Compound, Symmetry, Case, Functional, Remark, Result
Cs2CaZrTe4, P-1, -, ML-HSE06 hybrid DFT, -, predicted bandgap 2.1 eV
monoclinic indium aluminum arsenide (InAl2As3), Cc, -, ML-r²SCANh, -, ΔHf -0.6 eV per atom
orthorhombic cesium protactinium aluminum oxide (CsPaAl2O6), Pmn21, -, ML-r2SCAN meta-GGA, -, predicted bandgap 3.5 eV
orthorhombic Zr8Sc4Ge6C3O3, Amm2, -, ML-r2SCAN meta-GGA, -, ΔHf -1.4 eV per atom
tetragonal Cs2Nb5Tl4Cu9Se6S14, I-42m, -, ML-r2SCAN meta-GGA, -, total (electronic + ionic) dielectric constant 11
LiLaSe2, P21/c, -, ML-r²SCAN and HSE06, -, total (electronic + ionic) dielectric constant 18
Pt host with Sr solute at T = 450 K, -, -, ML-r2SCAN meta-GGA, -, free energy change per solute atom on segregation from the bulk to grain boundaries -1.5 eV
film of largely disordered strontium on amorphous hafnium silicate, -, -, ML-r2SCAN meta-GGA, a learned potential made the glass, unrelaxed work of adhesion 2.9 J/m^2
tetragonal YCuInGaTe4, I-4, "neutral V_Te, tellurium chemical potential at its upper limit", ML-HSE06 hybrid DFT, -, energy of formation 2.5 eV
hexagonal BiPPd4S10, P63/m, "one phosphorus and one sulfur atom with their lattice sites swapped, charge: 0", ML-r²SCAN+rVV10, -, antisite pair formation energy (nearby sites) 1.8 eV
amorphous Si70Hf23Mg7 oxide, -, -, ML-r²SCAN+rVV10, a learned potential made the glass, density ρ 3.8 g/cm³
monoclinic vanadium molybdenum oxide (V2Mo2O11), Cm, -, ML-HSE06 hybrid DFT, -, electronic part of the relative permittivity (εel) 5.1
orthorhombic bismuth sulfide (100) covered by cubic indium phosphide (100), -, -, ML-r²SCAN+rVV10, this method failed a lab check, work of interfacial separation 0.5 J/m^2
monoclinic sodium arsenide (NaAs), P21/c, -, ML-r²SCAN+rVV10, -, average electron effective mass 0.4 m_0
monoclinic Au-Sn-Bi compound Au4SnBi2, P21/m, -, ML-r2SCAN meta-GGA, -, ΔHf 0.0 eV per atom
Pbcn W2C(101) on C2/c MgGeO3(110), -, -, ML-r²SCAN+rVV10 with HSE06 band edges, this method failed a lab check, n-type SBH 0.4 eV
trigonal bismuth platinum tantalum oxide (BiPtTaO6), P312, -, ML-r2SCAN meta-GGA, -, average electron effective mass 0.9 m_0
cubic La-Rh-Ga compound La5Rh3Ga2, I213, -, ML-HSE06 hybrid DFT, -, predicted bandgap 0.0 eV
Ti10VBi5, I422, -, ML-r2SCAN meta-GGA, -, predicted bandgap 0.0 eV
orthorhombic ordered SiSe1.5S0.5(011) slab, I212121, -, ML-RPBE, -, adsorption energy of OH calculated with the RPBE functional -0.1 eV
rhombohedral gallium tin tantalum oxide (GaSn2TaO6), R3, -, ML-r2SCAN meta-GGA, -, electronic part of the relative permittivity (εel) 4.8
monolayer BiOBr on TiTe2, -, -, ML-r²SCAN+rVV10, -, rigid work of separation 0.2 J/m^2
trigonal K2Ge2Si2O7, P-3m1, Ge_Si, ML-HSE06 hybrid DFT, further charges may be stable, E(0/-) - E_VBM 3.5 eV
RbCu3S2, C2/m, at 300 K, ML-r²SCAN+rVV10, -, lattice thermal conductivity without isotope scattering 0.9 W m⁻¹ K⁻¹
KSnP, P63mc, -, ML-r²SCAN+rVV10, -, mh* 0.5 m_0
orthorhombic Lu-Pd-Nb compound Lu3Pd3Nb8(123) slab, Immm, -, ML-r2SCAN meta-GGA, -, work function Φ 4.0 eV
P43212 Cu2S(100) on Aem2 Bi2TeO5(100), -, -, ML-r²SCAN+rVV10 with HSE06 band edges, -, VBO (Cu2S relative to Bi2TeO5) 1.5 eV
"Ga0.875Al0.125N–Ga0.875In0.125N heterointerface, (10−10) orientation, at the in-plane lattice constant of ZnO", -, -, ML-HSE06 + SOC, this method failed a lab check, VBO (Al0.125Ga0.875N relative to In0.125Ga0.875N) -0.2 eV
cubic erbium molybdenum oxide (Er2Mo3O12), Ia-3d, -, ML-PBE0, -, total (electronic + ionic) dielectric constant 8
C15H12ClN3O, P21, -, ML-r²SCAN+rVV10, -, average electron effective mass 7 m_0
tetragonal La-Fe-In compound La12Fe3In2(110) slab, I4/mmm, -, ML-r2SCAN meta-GGA, -, surface energy σ 0.8 J/m^2
tetragonal hafnium vanadium tungsten oxide (HfV2WO8), I4cm, -, ML-r²SCAN+U, -, mh* 5 m_0